Q: What does ML-r2SCAN+U and HSE06 give for VNb<sub>9</sub>O<sub>20</sub> [P1, #1]?
A: The vibrational frequency with the highest IR intensity is 535 cm-1.

Task: estimate the ML-r2SCAN result for ScCrB<sub>4</sub> [P6/mmm, #191].
Answer: C<sub>abs</sub>/V of a small sphere in water (400–700 nm) 14.3 μm²/μm³